Estimates for ideal, clean interfaces

{"compound": "SnSe(100) (Pnma)/Zr2N2S(0001) (P63/mmc)", "method": "ML-estimated r²SCAN+rVV10", "work of separation (WoS) [J m-2]": 0.55}
{"compound": "LaRu2(111) (Fd-3m)/RbF(100) (Fm-3m)", "method": "ML-estimated r²SCAN+rVV10", "remark": "this method failed a lab check: work of separation", "work of separation (WoS) [J m-2]": 0.56}
{"compound": "TaRu(101) (P4/mmm)/ErAs(100) (Fm-3m)", "method": "ML-estimated r²SCAN+rVV10", "work of separation (WoS) [J m-2]": 2.5}
{"compound": "Cmcm ScSi(010) on I-42d CuInS2(110)", "method": "ML-estimated r²SCAN+rVV10", "remark": "this method failed a lab check: work of separation", "work of separation (WoS) [J m-2]": 1.7}
{"compound": "PdCu3(110) (Pm-3m)/SrMg2N2(0001) (P-3m1)", "method": "ML-estimated r²SCAN+rVV10", "remark": "this method failed a lab check: work of separation", "work of separation (WoS) [J m-2]": 1.83}
{"compound": "NbRh3(111) (Pm-3m)/TiSe2(0001) (P-3m1)", "method": "ML-estimated r²SCAN+rVV10", "work of separation (WoS) [J m-2]": 1.84}
{"compound": "P63/mmc Ta2AlC(0001) on Fm-3m LaSe(100)", "method": "ML-estimated r²SCAN+rVV10", "work of separation (WoS) [J m-2]": 2.07}
{"compound": "P21/m ZrTe3(001) on Cmcm V2B3(111)", "method": "ML-estimated r²SCAN+rVV10", "work of separation (WoS) [J m-2]": 1.03}
{"compound": "MoO2(001) (P42/mnm)/ZnGeAs2(100) (I-42d)", "method": "ML-estimated r²SCAN+rVV10", "remark": "this method failed a lab check: work of separation", "work of separation (WoS) [J m-2]": 0.89}
{"compound": "TiAl(001) (P4/mmm)/ZrMo2(111) (Fd-3m)", "method": "ML-estimated r²SCAN+rVV10", "work of separation (WoS) [J m-2]": 5.34}
{"compound": "TiSi2(111) (Fddd)/ZnCO3(10-14) (R-3c)", "method": "ML-estimated r²SCAN+rVV10", "remark": "this method failed a lab check: work of separation", "work of separation (WoS) [J m-2]": 0.41}
{"compound": "CoSi(100) (P213)/ZnRh2O4(100) (Fd-3m)", "method": "ML-estimated r²SCAN+rVV10", "remark": "this method failed a lab check: work of separation", "work of separation (WoS) [J m-2]": 2.97}
{"compound": "Rh(110) (Fm-3m)/CsH(100) (Fm-3m)", "method": "ML-estimated r²SCAN+rVV10", "remark": "this method failed a lab check: work of separation", "work of separation (WoS) [J m-2]": 1.56}
{"compound": "V2C(010) (Pbcn)/Sb(0001) (R-3m)", "method": "ML-estimated r²SCAN+rVV10", "work of separation (WoS) [J m-2]": 1.84}
{"compound": "Pt(110) (Fm-3m)/CrB(111) (Cmcm)", "method": "ML-estimated r²SCAN+rVV10", "work of separation (WoS) [J m-2]": 4.36}
{"compound": "NiSi2(110) (Fm-3m)/Na(100) (Im-3m)", "method": "ML-estimated r²SCAN+rVV10", "work of separation (WoS) [J m-2]": 1.29}